{"formula": "BiY4Ge3", "sg": "Imm2, #44", "xc": "ML-DFT (r2SCAN)", "C44 [GPa]": 39.0}
{"formula": "InAg2NSe4", "sg": "I-4, #82", "xc": "ML-DFT (r2SCAN)", "highest zone-centre LO frequency [cm^-1]": 900}